Machine-learning estimates for possibly hypothetical materials (not calculations)

Crystal & Space group & Method & ε_2 at 3 eV excluding the intraband (Drude) term \\
\hline
hexagonal Sr6Ca3Y4Zn2 & P-6, hexagonal & ML-DFT (r2SCAN) & 3.84 \\